Output of a DFT surrogate for real and hypothetical materials (not first-principles results)

With ML-r2SCAN with HSE06's shift, we obtain for glassy Ta2O5-TiO2-HfO2 (18.6 mol% TiO2 and 11.9 mol% HfO2, balance Ta2O5) (remark: a learned potential made the glass; this method failed a lab check) a predicted E_Tauc of 4.52 eV. With ML-r2SCAN with HSE06's shift, we obtain for glassy TiO2/ZrO2/Ta2O5-doped GeO2 (15.3 mol% TiO2, 6.1 mol% ZrO2 and 2 mol% Ta2O5) (remark: a learned potential made the glass; this method failed a lab check) a predicted E_Tauc of 4.90 eV. Calculations on glassy HfO2-La2O3-PbO (22 mol% La2O3 and 9.8 mol% PbO, balance HfO2) with ML-r2SCAN with HSE06's shift (remark: a learned potential made the glass; this method failed a lab check) yield a predicted E_Tauc of 4.39 eV. Calculations on glassy HfO2-ZrO2-Al2O3 (30.5 mol% ZrO2 and 13 mol% Al2O3, balance HfO2) with ML-r2SCAN with HSE06's shift (remark: a learned potential made the glass; this method failed a lab check) yield a predicted E_Tauc of 5.36 eV. Calculations on glassy Si0.81Zr0.19OxNy (N/(N+O) = 0.79) with ML-r2SCAN with HSE06's shift (remark: a learned potential made the glass; this method failed a lab check) yield a predicted E_Tauc of 3.54 eV. Calculations on glassy Ta2O5-SiO2-TiO2 (29.6 mol% SiO2 and 22.2 mol% TiO2, balance Ta2O5) with ML-r2SCAN with HSE06's shift (remark: a learned potential made the glass; this method failed a lab check) yield a predicted E_Tauc of 4.55 eV. With ML-r2SCAN with HSE06's shift, we obtain for amorphous Al38C28Si19Bi15 oxide (remark: a learned potential made the glass; this method failed a lab check) a predicted E_Tauc of 4.84 eV. With ML-r2SCAN with HSE06's shift, we obtain for glassy La0.74Ga0.21B0.05O1.5 (remark: a learned potential made the glass; this method failed a lab check) a predicted E_Tauc of 4.95 eV. Calculations on amorphous Sb68Si10W22 with ML-r2SCAN with HSE06's shift (remark: a learned potential made the glass; this method failed a lab check) yield a predicted E_Tauc of 0.91 eV. Calculations on glassy SnO2-HfO2-La2O3-TiO2 (25.4 mol% HfO2, 6.3 mol% TiO2 and 5.8 mol% La2O3, balance SnO2) with ML-r2SCAN with HSE06's shift (remark: a learned potential made the glass; this method failed a lab check) yield a predicted E_Tauc of 3.48 eV. With ML-r2SCAN with HSE06's shift, we obtain for glassy ZrO2-Al2O3-Ga2O3 (23.5 mol% Al2O3 and 10.7 mol% Ga2O3, balance ZrO2) (remark: a learned potential made the glass; this method failed a lab check) a predicted E_Tauc of 5.31 eV. With ML-r2SCAN with HSE06's shift, we obtain for glassy Ge0.63Si0.27Nb0.1OxNy (N/(N+O) = 0.16) (remark: a learned potential made the glass; this method failed a lab check) a predicted E_Tauc of 4.06 eV.